compound & symmetry & method & plasma frequency [eV] \\
\hline
L21 Au$_{2}$TiIn & - & ML-DFT (r2SCAN) & 4.51 \\
ScTe & P6$_{3}$/mmc & ML-DFT (r2SCAN) & 2.89 \\